Calculated results with some random noise added

compound & symmetry & case & theory & binding energy (positive if they attract) (La_Hf(-1) + Lu_Hf(-1) → La_Hf–Lu_Hf(-2)) [eV] \\
\hline
monoclinic HfO2 & P21/c & Lu at a site normally held by Hf with La substituting for Hf as its nearest neighbour & approximate HSE06 & 0.14 \\